# Machine-learning estimates for possibly hypothetical materials (not first-principles results)

When amorphous Ta31Zr31Nb29Ge9 oxide is calculated with ML-r²SCAN with HSE06's shift (remark: a learned potential made the glass; this method failed a lab check), the estimated Tauc gap is 4.45 eV.